Output of a DFT surrogate for real and hypothetical materials (not first-principles results):

amorphous Fe75P19Ti6 / ML-r²SCAN (remark: a learned potential made the glass) / density 6.95 g/cm^3
Ga4Sb3As [P-43m], Si on Ga's site, in the growth that favours it most / ML-r²SCAN+rVV10 with HSE06 band edges (remark: further charges may be stable) / defect formation energy with E<sub>F</sub> halfway between the VBM and CBM 0.61 eV
SrCaPt [P-43m] / ML-r²SCAN (remark: without LO-TO splitting) / highest-frequency Γ mode without LO–TO splitting 175 cm^-1
Dy4As3 [R-3m] / ML-r²SCAN / room-temperature resistivity 57 μΩ-cm